These calculated values have been blurred a little, so none is exact.

The approximate r2SCAN+rVV10 with HSE06 band edges data give the valence band discontinuity ΔEv (positive if higher in GeS) for a vertical In2Se3-oct/GeS heterostructure of monolayers (remark: unreliable, as it has next to no gap; this method failed a lab check: barrier for holes) as 1.5 eV.
Note that the approximate r²SCAN complex binding energy (isolated defects minus complex) for F_O^+ + V_O^0 → (F_O-V_O)^+ for F on O's site next to a vacancy of O in monoclinic HfO2 (P21/c) is -0.1 eV.
The value we adopt for the approximate HSE complex binding energy (isolated defects minus complex) for neutral defects of the Se–N complex (Se_Si–N_i) in Si is about 1.66 eV.
Next is MgTe/Mg0.875Hg0.125Te, (001) orientation, at the in-plane lattice constant of CdTe, where approximate HSE06 + spin-orbit coupling puts the valence band discontinuity ΔEv (positive if higher in MgTe) at about -0.14 eV.
As for an interfacial Zn impurity occupying the Al, Ga or In site in the In0.5Al0.5P-on-In0.5Ga0.5P(001) heterostructure (1.55×10¹⁴/cm²), the partition energy in In0.5Al0.5P relative to In0.5Ga0.5P with approximate HSE comes out at 0.1 eV.
We consider Cr_i diffusion in monoclinic HfO2 (P21/c, monoclinic, charge state +3, unpaired electrons: 3), for which the approximate r²SCAN ΔEm ([1 0 1] direction) is about 2.54 eV.
Next is the chlorine interstitial at the interface between Al0.5Ga0.5As and the GaAs(001) substrate (1.56×10¹⁴/cm²), where approximate HSE puts the energy to transfer the dopant from the Al0.5Ga0.5As interior to the interface at about 0.0 eV.
